Rough figures, taken from calculations and perturbed at random

The Li_i-N_O complex in low quartz (SiO2) was studied in approximate HSE06 (remark: the host may rearrange around N_O–Li_i(-2); some electrons of N_O–Li_i(-2) may be the host's own; the host may rearrange around Li_i(-1)), where its complex binding energy ((N_O–Li_i)′′ from N_O′ + Li_i′, positive = bound) equals 0.13 eV.